These calculated values have been blurred a little, so none is exact

HfO2 (space group P21/c), S migration by the interstitial mechanism, monoclinic, charge +2 by approximate DFT-HSE06 -> migration barrier (within the (1 0 0) plane) 2.01 eV